* β-Al1.25In0.5Ga0.25O3–β-Al0.75In0.5Ga0.75O3 heterointerface on a (−201) β-Ga2O3 substrate: an ML model of a dielectric-dependent hybrid + SOC (remark: this method failed a lab check) valence band offset E_v(first layer) − E_v(second layer) -0.20 eV
* AgNbO3–KNbO3 heterointerface on a (001) Ba0.5Ca0.5TiO3 substrate: an ML model of a dielectric-dependent hybrid + SOC (remark: this method failed a lab check) valence band offset E_v(first layer) − E_v(second layer) 0.81 eV
* Ca0.5Pb0.5Zr0.75Hf0.25O3–KTaxNb1−xO3 (x = 0.5) heterointerface on a (001) Ba0.5Sr0.5Hf0.75Ti0.25O3 substrate: an ML model of a dielectric-dependent hybrid + SOC (remark: this method failed a lab check) valence band offset E_v(first layer) − E_v(second layer) 0.81 eV
* CaZrxSn1−xO3 (x = 0.25)–SrHfxSn1−xO3 (x = 0.25) heterointerface on a (001) Ba0.5Ca0.5ZrO3 substrate: an ML model of a dielectric-dependent hybrid + SOC (remark: this method failed a lab check) valence band offset E_v(first layer) − E_v(second layer) -0.01 eV
* K0.5Na0.5TaO3/CaHf0.75Ti0.25O3 on SrTiO3(001): an ML model of a dielectric-dependent hybrid + SOC (remark: this method failed a lab check) valence band offset E_v(first layer) − E_v(second layer) -0.01 eV
* BaTiO3–CaHfxTi1−xO3 (x = 0.25) heterointerface on a (001) KNbO3 substrate: an ML model of a dielectric-dependent hybrid + SOC (remark: this method failed a lab check) valence band offset E_v(first layer) − E_v(second layer) 0.38 eV
* LaAlxLu1−xO3 (x = 0.25)–Ba0.5Sr0.5Hf0.25Sn0.75O3 heterointerface on a (001) SrTiO3 substrate: an ML model of a dielectric-dependent hybrid + SOC (remark: this method failed a lab check) valence band offset E_v(first layer) − E_v(second layer) 1.25 eV
* SrxCa1−xTiO3 (x = 0.5)–PbTiO3 heterointerface on a (001) SrTiO3 substrate: an ML model of a dielectric-dependent hybrid + SOC (remark: this method failed a lab check) valence band offset E_v(first layer) − E_v(second layer) -1.08 eV
* Ca0.5Pb0.5Hf0.25Sn0.75O3/BaSnO3 on BaHf0.25Ge0.75O3(001): an ML model of a dielectric-dependent hybrid + SOC (remark: this method failed a lab check) valence band offset E_v(first layer) − E_v(second layer) 1.45 eV
* KxNa1−xTaO3 (x = 0.5)–SrHfxTi1−xO3 (x = 0.5) heterointerface on a (001) NaTa0.75Nb0.25O3 substrate: an ML model of a dielectric-dependent hybrid + SOC (remark: this method failed a lab check) valence band offset E_v(first layer) − E_v(second layer) -0.12 eV
* CaHfO3/YGaO3 on Ba0.5Pb0.5TiO3(001): an ML model of a dielectric-dependent hybrid + SOC (remark: this method failed a lab check) valence band offset E_v(first layer) − E_v(second layer) -0.35 eV
* PbZrO3/BiAl0.25Sc0.75O3 on AgNbO3(001): an ML model of a dielectric-dependent hybrid + SOC (remark: this method failed a lab check) valence band offset E_v(first layer) − E_v(second layer) 0.02 eV